Estimates from a network trained on simulations for real and hypothetical materials

ML-r²SCAN with HSE06 band edges run on Be2Zn3O5 (P3, no. 143), Eu_Be defect, growth conditions most conducive to defect formation (remark: further charges may be stable) finished: formation energy with Fermi level in mid gap = 1.80 eV
ML-r²SCAN with HSE06 band edges run on orthorhombic HSi2N3 (Cmc21, #36), neodymium at the hydrogen position, in the growth regime where the defect forms most readily (remark: further charges may be stable) finished: formation energy with Fermi level in mid gap = 4.98 eV
ML-r²SCAN with HSE06 band edges run on monoclinic RuSbTe (P21/c, #14), gold at the tellurium position, in the growth regime where the defect forms most readily (remark: further charges may be stable) finished: formation energy with Fermi level in mid gap = 1.72 eV
ML-r²SCAN+rVV10 with HSE06 band edges run on Ag2MgSnSe3S (Cm), P on S's site, in the growth that favours it most (remark: further charges may be stable) finished: formation energy with Fermi level in mid gap = 1.51 eV
an ML model of the study of a defect (r²SCAN, against HSE06's band edges) run on InScMnS3 (Cmcm, no. 63), V_In defect (remark: further charges may be stable) finished: defect's formation energy in mid-gap, under the growth that favours it = -0.07 eV
an ML model of the study of a defect (r²SCAN+rVV10, against HSE06's band edges) run on Ge2As2S7 (P21/c, no. 14), H_i defect (remark: further charges may be stable) finished: defect's formation energy in mid-gap, under the growth that favours it = 1.27 eV
ML-r²SCAN with HSE06 band edges run on NaHf2As3O12 (R-3c, no. 167), substitutional vanadium on the Hf site, growth conditions most conducive to defect formation (remark: further charges may be stable) finished: formation energy with Fermi level in mid gap = 1.09 eV
ML-r²SCAN+rVV10 with HSE06 band edges run on ordered In0.25Al0.75Sb (P-43m, no. 215), H_i defect, growth conditions most conducive to defect formation (remark: further charges may be stable) finished: formation energy with Fermi level in mid gap = 1.74 eV
an ML model of the study of a defect (r²SCAN+rVV10, against HSE06's band edges, with one trapped carrier's self-interaction removed) run on MgCd2ZnSe4 (I-4), Al on Mg's site (remark: further charges may be stable) finished: defect's formation energy in mid-gap, under the growth that favours it = -0.57 eV
ML-r²SCAN with HSE06 band edges run on ordered TiZn0.5Cd0.5N2 (C2/m, no. 12), V_Ti defect, growth conditions most conducive to defect formation (remark: further charges may be stable) finished: formation energy with Fermi level in mid gap = 4.43 eV
an ML model of the study of a defect (r²SCAN, against HSE06's band edges) run on CdSiO3 (R-3, no. 148), Cd_i defect (remark: further charges may be stable) finished: defect's formation energy in mid-gap, under the growth that favours it = 3.31 eV
ML-r²SCAN+rVV10 with HSE06 band edges run on Cu3NbTe4 (P-43m), interstitial I, in the growth that favours it most (remark: further charges may be stable) finished: formation energy with Fermi level in mid gap = 2.94 eV